Machine-learning estimates, not calculations

Formula & Functional & Remark & Work of separation [J/m²] \\
\hline
La(111)/caesium chloride-structured RuSi(110) & ML-predicted r²SCAN+rVV10 & this method has passed no lab check, and failed one on pairs that react & 2.74 \\
NbSb$_{2}$(001) on Cr$_{3}$C$_{2}$(001) & ML-predicted r²SCAN+rVV10 & - & 3.78 \\
LaNi$_{2}$(100) on ScPt$_{3}$(100) & ML-predicted r²SCAN+rVV10 & - & 3.66 \\
HoAs(100) on Ca$_{4}$Al$_{6}$O$_{13}$(100) & ML-predicted r²SCAN+rVV10 & this method failed a lab check: work of separation & 0.97 \\
Cu(111) on cubic GaN(110) & ML-predicted r²SCAN+rVV10 & this method failed a lab check: work of separation & 1.93 \\
I4/mcm V5Si3(101) on I4/mmm KAgO(110) & ML-predicted r²SCAN+rVV10 & this method failed a lab check: work of separation & 1.3 \\
WC(10$\bar{1}$0) on TiSi$_{2}$(010) [Fddd] & ML-predicted r²SCAN+rVV10 & - & 3.78 \\
Fm-3m Pd(111) on P-421m BaS3(101) & ML-predicted r²SCAN+rVV10 & this method failed a lab check: work of separation & 1.5 \\
Sr(10$\bar{1}$0) on TiSi$_{2}$(010) [Fddd] & ML-predicted r²SCAN+rVV10 & - & 1.87 \\
Fd-3m ZrW2(110) on Pm-3n Nb3Pt(110) & ML-predicted r²SCAN+rVV10 & - & 6.26 \\
Ag$_{2}$F(10$\bar{1}$0) on Bi$_{2}$Al$_{4}$O$_{9}$(010) & ML-predicted r²SCAN+rVV10 & this method failed a lab check: work of separation & 0.62 \\
I-42d CuPN2(110) on P-3m1 MgI2(01-11) & ML-predicted r²SCAN+rVV10 & - & 0.51 \\
Ta$_{5}$Ge$_{3}$(110) on cubic ZrO$_{2}$(110) & ML-predicted r²SCAN+rVV10 & this method failed a lab check: work of separation & 2.73 \\
NbGa$_{3}$(101) on hexagonal Co(10$\bar{1}$0) & ML-predicted r²SCAN+rVV10 & - & 3.32 \\
Fd-3m LaRu2(100) on Fm-3m RbH(100) & ML-predicted r²SCAN+rVV10 & this method failed a lab check: work of separation & 0.96 \\
P21/c Co2Al9(101) on P63/mmc Nb2AlC(0001) & ML-predicted r²SCAN+rVV10 & - & 4.43 \\
TaIr$_{3}$(100) on TiAl$_{3}$(101) & ML-predicted r²SCAN+rVV10 & - & 5.01 \\
Ru(10$\bar{1}$1) on Cu(110) & ML-predicted r²SCAN+rVV10 & - & 3.97 \\
Pm-3m ScAl3(110) on P4/mbm Hf3Ge2(110) & ML-predicted r²SCAN+rVV10 & - & 3.29 \\
Pt$_{2}$B(0001) on MgB$_{2}$(10$\bar{1}$1) & ML-predicted r²SCAN+rVV10 & - & 3.29 \\
Be(0001) on LaSb(100) & ML-predicted r²SCAN+rVV10 & - & 1.39 \\
cubic GeTe(100) on OsSi(100) & ML-predicted r²SCAN+rVV10 & - & 2.18 \\
ThTe(110) on Zn$_{3}$P$_{2}$(001) & ML-predicted r²SCAN+rVV10 & this method failed a lab check: work of separation & 0.95 \\
Fm-3m ThN(100) on Fd-3m LiGa(111) & ML-predicted r²SCAN+rVV10 & - & 1.6 \\